Surrogate-model predictions

R-3m As(0001) on I4/mcm CuAl2(211)
functional: estimated r2SCAN+rVV10
work of separation W_sep: 0.87 J/m²